Q: What does ML-r²SCAN give for La2 Mg1 O4 in Fd-3m, #227?
A: The average lattice thermal conductivity κ_L at 300 K without isotope scattering (Boltzmann transport equation, r2SCAN) is 5.1 W/(m·K).

Task: estimate the ML-r2SCAN+U result for Sr2Cr3O8 in P-1 (at 300 K).
Answer: lattice thermal conductivity κ_pure of isotopically pure material 7.6 W/(m·K)